Crystal	Space group	Theory	Remark	Result
Mg4Zn15In	P4/mmm	ML-DFT (r2SCAN)	-	formation energy 0.00 eV atom⁻¹
In(101)/MoTe2 monolayer junction	-	ML-r2SCAN+rVV10	-	work per unit area to rigidly separate the interface 0.45 J m-2
B29Co16W55 glass	-	ML-DFT (r2SCAN)	a learned potential made the glass	per-atom formation energy 0.09 eV atom⁻¹
Cs6MoP4	P6_3mc	ML-hybrid DFT (HSE06)	-	estimated band gap Eg 1.04 eV
interface between NiAl(110) and NaTaO3(001)	-	ML-r2SCAN+rVV10 with HSE06 band edges	-	φBn 0.09 eV
amorphous Hf30Si27Zr26Ti17 oxide	-	ML-DFT (r2SCAN)	a learned potential made the glass	total dielectric constant (electronic + ionic) 15.1
Hf0.76Si0.1Sr0.09Ta0.05O1.935 glass	-	ML-r2SCAN+rVV10	a learned potential made the glass	elastic modulus (E) 125 GPa
Fr2PuI2Cl4	C2/m	ML-hybrid DFT (HSE06)	-	estimated band gap Eg 1.91 eV
amorphous Nb52Y21Hf19Zr8 oxide	-	ML-r2SCAN+rVV10	a learned potential made the glass	elastic modulus (E) 101 GPa
largely disordered AlY–a-ZrO2 interface, with 4.5 O/nm² at the interface	-	ML-DFT (r2SCAN)	a learned potential made the glass; this method failed a lab check	effective work function of the metal on the dielectric 3.46 eV
amorphous Ti67Si23Zr10 oxide	-	ML-DFT (r2SCAN)	a learned potential made the glass	total dielectric constant (electronic + ionic) 18.6
Y4BeZnSn2P8	I-4	ML-r2SCANh	-	total (electronic + ionic) dielectric constant 21.0
ordered Hg0.8Zn0.2S	R3m	ML-r2SCAN+rVV10	-	shear modulus 15.9 GPa
NaCl	Fm-3m	ML-DFT (r2SCAN)	-	total (electronic + ionic) dielectric constant 5.50
interface between Cu(001) and TiO2-terminated BaTiO3(001)	-	ML-r2SCAN+rVV10 with HSE06 band edges	-	φBn -0.03 eV
Mg4NiIn	C2/c	ML-DFT (r2SCAN)	-	electrical resistivity at 300 K 21.3 uOhm cm